Calculated results with some random noise added

Crystal	Space group	System	Functional	Result
CuAu-I ordered GaInAs2	-	silicon substituting for indium next to a vacant arsenic site, ordered arrangement of the alloy atoms	approximate HSE06 hybrid DFT	binding energy (energy cost of separating the pair) for Fermi energy at the valence band edge -0.59 eV
wurtzite GaN	P63mc	Cd on Ga's site next to Zn on Ga's site	approximate HSE06 hybrid DFT	binding energy (energy cost of separating the pair) for Cd_Ga[0] + Zn_Ga[-] → (Cd_Ga–Zn_Ga)[-] 0.22 eV
HfO2	Pca21	Zr on Hf's site next to interstitial O	approximate HSE06 hybrid DFT	binding energy (energy cost of separating the pair) for Zr_Hf[0] + O_i[2-] → (Zr_Hf–O_i)[2-] 0.18 eV
bixbyite scandium sesquioxide	-	fluorine substituting for oxygen next to fluorine substituting for oxygen	approximate HSE06 hybrid DFT	binding energy (energy cost of separating the pair) for F_O[-] + F_O[0] → (F_O–F_O)[-] 0.21 eV